# Approximate values from a learned model for materials that may not exist (not simulated directly)

Compound & Functional & Remark & Tensile modulus [GPa] \\
\hline
amorphous Te$_{0.89}$Se$_{0.11}$ & ML-r²SCAN+rVV10 & a learned potential made the glass & 18.7 \\
amorphous Fe$_{0.5}$Ni$_{0.07}$B$_{0.43}$ & ML-r2SCAN & a learned potential made the glass; the modulus is about 15% above a fully relaxed glass's & 225 \\
amorphous Ta93Al7 oxide & ML-r²SCAN+rVV10 & a learned potential made the glass & 91 \\
amorphous Fe54B20Cu10Ta16 & ML-r2SCAN & a learned potential made the glass; the modulus is about 15% above a fully relaxed glass's & 167 \\
amorphous Zr$_{0.7}$Mg$_{0.12}$Si$_{0.18}$ & ML-r2SCAN & a learned potential made the glass; the modulus is about 15% above a fully relaxed glass's & 92 \\
amorphous B48Ni40Zr12 oxide & ML-r²SCAN+rVV10 & a learned potential made the glass & 78 \\
amorphous Al$_{0.4}$Ga$_{0.36}$Y$_{0.24}$O$_{1.5}$ & ML-r²SCAN+rVV10 & a learned potential made the glass & 120 \\
amorphous Sc$_{0.37}$Ta$_{0.36}$Hf$_{0.22}$Si$_{0.05}$O$_{1.995}$ & ML-r²SCAN+rVV10 & a learned potential made the glass & 118 \\
amorphous Si$_{0.65}$Al$_{0.3}$Ge$_{0.05}$O$_{1.85}$ & ML-r²SCAN+rVV10 & a learned potential made the glass & 75 \\
amorphous Na$_{0.5}$Si$_{0.16}$As$_{0.26}$S$_{0.08}$ & ML-r²SCAN+rVV10 & a learned potential made the glass & 29.1 \\
amorphous Si$_{0.49}$Nb$_{0.23}$Ti$_{0.2}$Ta$_{0.08}$O$_{2.155}$ & ML-r²SCAN+rVV10 & a learned potential made the glass & 67 \\
amorphous B$_{0.43}$Si$_{0.27}$Ca$_{0.17}$Al$_{0.13}$O$_{1.55}$ & ML-r²SCAN+rVV10 & a learned potential made the glass & 56 \\
amorphous 28.2Al$_{2}$O$_{3}$-37.2HfO$_{2}$-34.6WO$_{3}$ (mol%) & ML-r²SCAN+rVV10 & a learned potential made the glass & 94 \\
amorphous Ba47P30Te23 oxide & ML-r²SCAN+rVV10 & a learned potential made the glass & 36.1 \\
amorphous Zr$_{0.64}$Fe$_{0.24}$O$_{0.12}$ & ML-r2SCAN & a learned potential made the glass; the modulus is about 15% above a fully relaxed glass's & 86 \\
amorphous SiBO$_{x}$N$_{y}$ (Si:B = 76:24, O:N = 64:36) & ML-r²SCAN+rVV10 & a learned potential made the glass & 107 \\
amorphous Zr$_{0.63}$Hf$_{0.23}$Ta$_{0.14}$O$_{2.07}$ & ML-r²SCAN+rVV10 & a learned potential made the glass & 136 \\
amorphous P$_{0.64}$Ca$_{0.36}$O$_{1.96}$ & ML-r²SCAN+rVV10 & a learned potential made the glass & 53 \\
amorphous Ta$_{0.66}$Mg$_{0.34}$O$_{1.99}$ & ML-r²SCAN+rVV10 & a learned potential made the glass & 103 \\
amorphous Si$_{0.45}$La$_{0.28}$Nb$_{0.18}$Ga$_{0.09}$O$_{1.905}$ & ML-r²SCAN+rVV10 & a learned potential made the glass & 72 \\
amorphous Zr69Pd31 oxide & ML-r²SCAN+rVV10 & a learned potential made the glass & 118 \\
amorphous Ge68Ba32 oxide & ML-r²SCAN+rVV10 & a learned potential made the glass & 51.2 \\
amorphous Al$_{0.71}$Ta$_{0.19}$Si$_{0.1}$O$_{1.74}$ & ML-r²SCAN+rVV10 & a learned potential made the glass & 132 \\
amorphous Ge15S31Te54 & ML-r²SCAN+rVV10 & a learned potential made the glass & 17.8 \\
amorphous Al$_{0.49}$Zr$_{0.25}$Hf$_{0.15}$Si$_{0.11}$O$_{1.755}$ & ML-r²SCAN+rVV10 & a learned potential made the glass & 137 \\
amorphous Si$_{0.55}$W$_{0.35}$Ga$_{0.1}$O$_{2.3}$ & ML-r²SCAN+rVV10 & a learned potential made the glass & 44.3 \\
amorphous Ge11Sb13Y76 & ML-r²SCAN+rVV10 & a learned potential made the glass & 54 \\
amorphous Si2Te98 & ML-r²SCAN+rVV10 & a learned potential made the glass & 18.7 \\
amorphous Ti36Ta30Bi22Hf12 oxide & ML-r²SCAN+rVV10 & a learned potential made the glass & 94 \\
amorphous Cu48Si41La11 oxide & ML-r²SCAN+rVV10 & a learned potential made the glass & 71 \\
amorphous Ti71Ge29 oxide & ML-r²SCAN+rVV10 & a learned potential made the glass & 97 \\
amorphous Zr$_{0.9}$Nb$_{0.06}$B$_{0.04}$ & ML-r2SCAN & a learned potential made the glass; the modulus is about 15% above a fully relaxed glass's & 65 \\